Neural-network predictions for materials that may not exist (not first-principles results)

At the ML model of a dielectric-dependent hybrid + spin-orbit coupling level, the interface of PbSn0.5Ti0.5O3 with SrZrO3 (substrate: PbZr0.75Sn0.25O3(001)) (remark: this method failed a lab check) shows a conduction band offset Ec(second layer) − Ec(first layer) of 1.60 eV.

According to an ML model of a dielectric-dependent hybrid + spin-orbit coupling, LaGa0.75Sc0.25O3/La0.5Bi0.5Sc0.5In0.5O3 on BaHf0.25Ti0.75O3(001) (remark: this method failed a lab check) has a conduction band offset Ec(second layer) − Ec(first layer) of -1.31 eV.

According to an ML model of a dielectric-dependent hybrid + spin-orbit coupling, the interface of β-AlIn0.25Ga0.75O3 with β-AlGaO3 (substrate: β-Al0.75Ga1.25O3(010)) (remark: this method failed a lab check) has a conduction band offset Ec(second layer) − Ec(first layer) of 0.54 eV.

According to an ML model of a dielectric-dependent hybrid + spin-orbit coupling, the interface of La0.5Bi0.5ScO3 with KTa0.25Sb0.75O3 (substrate: SrZr0.25Sn0.75O3(001)) (remark: this method failed a lab check) has a conduction band offset Ec(second layer) − Ec(first layer) of -2.47 eV.

According to an ML model of a dielectric-dependent hybrid + spin-orbit coupling, the interface of KTa0.5Nb0.5O3 with AgSbO3 (substrate: KTa0.5Sb0.5O3(001)) (remark: this method failed a lab check) has a conduction band offset Ec(second layer) − Ec(first layer) of -1.71 eV.

At the ML model of a dielectric-dependent hybrid + spin-orbit coupling level, the interface of β-Al0.75Ga1.25O3 with β-Al0.5In0.25Ga1.25O3 (substrate: β-Ga2O3(−201)) (remark: this method failed a lab check) shows a conduction band offset Ec(second layer) − Ec(first layer) of -0.30 eV.

According to an ML model of a dielectric-dependent hybrid + spin-orbit coupling, β-AlIn0.25Ga0.75O3/β-Al0.5In0.5GaO3 on β-AlIn0.25Ga0.75O3(010) (remark: this method failed a lab check) has a conduction band offset Ec(second layer) − Ec(first layer) of -0.75 eV.

At the ML model of a dielectric-dependent hybrid + spin-orbit coupling level, CaZrO3/K0.5Ag0.5Ta0.5Nb0.5O3 on KNbO3(001) (remark: this method failed a lab check) shows a conduction band offset Ec(second layer) − Ec(first layer) of -2.42 eV.

At the ML model of a dielectric-dependent hybrid + spin-orbit coupling level, PbSnO3/Sr0.5Pb0.5ZrO3 on LaInO3(001) (remark: this method failed a lab check) shows a conduction band offset Ec(second layer) − Ec(first layer) of 1.72 eV.

At the ML model of a dielectric-dependent hybrid + spin-orbit coupling level, the interface of PbSnO3 with BaSn0.25Ti0.75O3 (substrate: SrZr0.25Ti0.75O3(001)) (remark: this method failed a lab check) shows a conduction band offset Ec(second layer) − Ec(first layer) of -0.17 eV.

At the ML model of a dielectric-dependent hybrid + spin-orbit coupling level, NaTa0.25Nb0.75O3/Ba0.5Pb0.5TiO3 on SrTiO3(001) (remark: this method failed a lab check) shows a conduction band offset Ec(second layer) − Ec(first layer) of 0.03 eV.

According to an ML model of a dielectric-dependent hybrid + spin-orbit coupling, the interface of β-In0.5Ga1.5O3 with β-In0.25Ga1.75O3 (substrate: β-Ga2O3(001)) (remark: this method failed a lab check) has a conduction band offset Ec(second layer) − Ec(first layer) of 0.17 eV.

At the ML model of a dielectric-dependent hybrid + spin-orbit coupling level, KTa0.5Nb0.5O3/Ba0.5Sr0.5Hf0.25Sn0.75O3 on CaZr0.75Ti0.25O3(001) (remark: this method failed a lab check) shows a conduction band offset Ec(second layer) − Ec(first layer) of 1.54 eV.

At the ML model of a dielectric-dependent hybrid + spin-orbit coupling level, the interface of LaScO3 with K0.5Ag0.5NbO3 (substrate: PbSn0.5Ti0.5O3(001)) (remark: this method failed a lab check) shows a conduction band offset Ec(second layer) − Ec(first layer) of -3.16 eV.

At the ML model of a dielectric-dependent hybrid + spin-orbit coupling level, β-Al0.75Ga1.25O3/β-Al1.25In0.5Ga0.25O3 on β-Al0.75In0.25GaO3(001) (remark: this method failed a lab check) shows a conduction band offset Ec(second layer) − Ec(first layer) of -0.17 eV.

At the ML model of a dielectric-dependent hybrid + spin-orbit coupling level, KTaO3/SrZr0.75Hf0.25O3 on SrSnO3(001) (remark: this method failed a lab check) shows a conduction band offset Ec(second layer) − Ec(first layer) of 1.98 eV.